All results below come from a machine-learned surrogate that estimates what the named method would give; none is a calculation or measurement. Some random noise has been added.

Result for a pair made of substitutional Hf on the Ge site and Ta in an interstitial position in zinc-blende SiGe (ordered alloy phase), surrogate HSE06 level, pairing energy (neutral defects, positive = bound): about 1.6 eV.
In surrogate HSE06, the total neutral-cluster binding energy associated with a dopant-vacancy complex of composition B2ZnV in diamond-cubic Ge (Fd-3m) is 0.80 eV.
The interstitial-to-cluster binding energy that surrogate HSE06 assigns to the complex formed when a single Cr interstitial joins a monovacancy with three Sb substituted in its first shell in diamond cubic Si (remark: all defects neutral) is about 2.02 eV.
For the scandium–hydrogen complex (Sc$_{i}$–H$_{Ge}$) in zincblende GeSi (ordered alloy phase), we find the surrogate HSE06 association energy (> 0 is attractive) for neutral pair from neutral constituents to be 2.8 eV.
The pairing energy (positive means attraction) for neutral pair from neutral constituents for a Fᵢ-Hᵢ pair in zinc-blende SiGe (ordered arrangement of the alloy atoms), according to surrogate HSE06, is about 1.7 eV.
System: calcium at a substitutional site complexed with strontium at a substitutional site in diamond cubic silicon; functional: surrogate HSE06; complex binding energy (neutral defects, positive = bound): about 2.6 eV.
At the surrogate HSE06 level, the complex binding energy for neutral defects (energy cost of separating the pair) for B on Ge's site next to Br on Ge's site in zinc-blende SiGe (F-43m, an ordered alloy) is 1.48 eV.
The surrogate HSE06 result for the pair binding energy (energy cost of separating the pair) for neutral pair from neutral constituents of P replacing Si adjacent to a Co interstitial defect in zinc blende SiGe (F-43m, ordered mixed crystal) is 0.83 eV.
Checked the surrogate HSE06 binding energy E_b (> 0 is attractive) for neutral defects for a pair made of Bi at a substitutional site and Zn at a substitutional site in α-germanium and got about 1.8 eV.
According to surrogate HSE06, the association energy (neutral pair from neutral constituents, positive = bound) for the nitrogen interstitial adjacent to sulfur replacing germanium in zinc-blende GeSi (modeled as an ordered alloy) equals 2.5 eV.
The overall cluster binding energy (all species neutral, positive when more stable than the fully separated parts) for the AlSn3V complex in diamond cubic elemental silicon (Fd-3m), according to surrogate HSE06, is 4.2 eV.
